LaYSiS5 (Pmc2_1, no. 26) by ML-r2SCAN+rVV10 => conduction-band effective mass 0.91 m_e
NdOBr(001)/SnO2(110) interface, lattice match 3 by ML-r2SCAN+rVV10 with HSE06 band edges (remark: 4f levels left out) => valence band offset Ev(NdOBr) − Ev(SnO2) 0.95 eV
NaAlSe2 (I4/mcm, no. 140), (411) surface plane, from the bulk band edges by ML-HSE06 hybrid DFT => ionisation energy 5.96 eV
β-(AlxGa1−x)2O3 (x = 0.625)/β-AlxIn1−xGaO3 (x = 0.75) grown on β-In0.25Ga1.75O3(010) by an ML model of a dielectric-dependent hybrid with spin–orbit coupling (remark: this method failed a lab check) => valence band offset Ev(β-Al1.25Ga0.75O3) − Ev(β-Al0.75In0.25GaO3) -0.06 eV
silver (Ag) (I4_1/amd, no. 141), dilute Nb impurity by ML-r2SCAN meta-GGA => solution energy referenced to the solute's elemental chemical potential 1.87 eV
a-Si-Ca-Ti-O (cation ratio Si:Ca:Ti = 44:38:18) by ML-r2SCAN+rVV10 (remark: a learned potential made the glass) => mass density 2.92 g/cc
C2/c Y2GeO5(20-1) on Pn-3m Cu2O(111), fit 2 by ML-r2SCAN+rVV10 with HSE06 band edges => valence band offset Ev(Y2GeO5) − Ev(Cu2O) -2.74 eV
Li2Pd5H3 (I4/mmm, no. 139) by ML-r2SCAN meta-GGA => ΔEf -0.28 eV/atom
LiVHP3O10 (Pca21), (120) surface by ML-r2SCAN+U => ionisation energy 6.92 eV
Ac2CuGeSi2 (Fmmm, no. 69) by ML-r2SCAN meta-GGA => bulk modulus K 83 GPa
RhBi on a GaP(001) substrate by ML-r2SCAN with HSE06 band edges (remark: this method failed a lab check) => n-type Schottky barrier 1.35 eV
amorphous Ti91Ca9 oxynitride with 55% N by ML-r2SCAN with HSE06's shift (remark: a learned potential made the glass; this method failed a lab check) => estimated optical band gap (Tauc) 2.89 eV